Approximate values: calculated results with some random noise added.

If approximate r2SCAN is used for Sb_Ge at the GaAs/Ge(001) heterointerface (0.78×10¹⁴ cm⁻²), the resulting interface segregation energy E_seg with respect to bulk Ge is -0.11 eV.
For the diffusion activation energy Q for v_Au-mediated Ga_Au diffusion in Au, the approximate r2SCAN value is 0.7 eV.
The pair binding energy ((N_O–Ti_Hf)[+5] from N_O[+5] + Ti_Hf[0], energy cost of separating the pair) that approximate r2SCAN assigns to a N–Ti defect pair (N_O–Ti_Hf) in o-HfO2 (No. 29) (remark: the host may rearrange around N_O–Ti_Hf(+5); the host may rearrange around N_O(+5); N_O(+5) may not be converged) is 1.66 eV.
For a system consisting of a F–Sn defect pair (F_O–Sn_Ga) in InGaZnO4 (No. 10, compositionally ordered alloy), the approximate r2SCAN lowest energy found at a separation of 3.79 Å relative to the nearest-neighbor pair (charge state +2) is about -0.52 eV.
The valence-band edge of Si0.09375Ge0.90625 above that of GaAs0.125P0.625Sb0.25 for Si0.09375Ge0.90625/GaAs0.125P0.625Sb0.25 on Si0.09375Ge0.90625(110), according to approximate HSE06 + spin-orbit coupling, is about 0.30 eV.
For a vacancy–H defect pair (v_O–H_i) in cubic Sc2O3 (remark: the atom fills the vacancy), the transition level ε(+1/0) measured from the VBM expected from approximate HSE06 is about 4.91 eV.
